Estimates for ideal, clean interfaces

We ran ML-r²SCAN+rVV10 on TmTl(111) (Pm-3m) deposited on Ti<sub>3</sub>AlN(111) (Pm-3m) and found that its work of separation is 2.69 J/m².
When Rh(111) on C(111) (diamond structure) is calculated with ML-r²SCAN+rVV10 (remark: this method failed its lab check), the work of separation is 2.71 J/m².
When MgB<sub>2</sub>(10-11) (P6/mmm) deposited on TiTe<sub>2</sub>(0001) (P-3m1) is calculated with ML-r²SCAN+rVV10, the work of separation is 0.78 J/m².
We ran ML-r²SCAN+rVV10 on P6/mmm FeSn(0001) on Fm-3m Al(111) and found that its work of separation is 2.75 J/m².